Neural-network predictions for real and hypothetical materials (not simulated directly):

[ML-r²SCAN+rVV10] Ta14W2Sb [I4/mmm]: bare plasma frequency ωpl = 4.5 eV
[ML-r²SCAN] trigonal AuCoNiP2Zn [P3m1]: bare plasma frequency ωpl = 4.3 eV
[an ML model of the bands' velocities (r²SCAN, with PBEsol's spin-orbit correction)] Li2GaC3 [P-3m1]: r2SCAN plasma frequency = 4.4 eV
[ML-r²SCAN] orthorhombic Co2InTi2 [Immm]: bare plasma frequency ωpl = 2.8 eV
[ML-r²SCAN] orthorhombic Ga5Ge2Hg2Ni2Ti2 [Pmm2]: bare plasma frequency ωpl = 3.4 eV
[ML-r²SCAN] cubic AsCu6Ga4La4Pd6 [Fm-3m]: bare plasma frequency ωpl = 3.4 eV
[ML-r²SCAN] orthorhombic Mo2V [Cmmm]: bare plasma frequency ωpl = 7.1 eV
[ML-r²SCAN] trigonal InSn2V9 [P-3c1]: bare plasma frequency ωpl = 1.4 eV